Compound	Symmetry	Functional	Estimated band gap [eV]
Mg8Ba7CuO16	Fmmm	ML-r2SCAN0	4.08
AlGa7Bi4N4	F-43m	ML-r2SCAN+rVV10	0.00